| Compound | Method | Remark | Electron Schottky barrier [eV] |
|---|---|---|---|
| monolayer PdSe2 on Ag(110) | ML-r2SCAN+rVV10 with HSE06 band edges | this method failed a lab check | 0.69 |
| monolayer GaSe/TiC(100) interface | ML-r2SCAN+rVV10 with HSE06 band edges | this method failed a lab check | 1.04 |
| monolayer WSi$_2$N$_4$/In(001) interface | ML-r2SCAN+rVV10 with HSE06 band edges | this method failed a lab check | 0.88 |
| monolayer SnSe2 on Ir(111) | ML-r2SCAN+rVV10 with HSE06 band edges | this method failed a lab check | 0.11 |
| monolayer SnSe$_2$/Pt(111) interface | ML-r2SCAN+rVV10 with HSE06 band edges | this method failed a lab check | 0.11 |
| monolayer PtTe$_2$/In(101) interface | ML-r2SCAN+rVV10 with HSE06 band edges | this method failed a lab check | 0.60 |
| monolayer GaSe/Hf(0001) interface | ML-r2SCAN+rVV10 with HSE06 band edges | this method failed a lab check | 1.60 |
| monolayer ZrNCl/Nb(110) interface | ML-r2SCAN+rVV10 with HSE06 band edges | this method failed a lab check | -0.15 |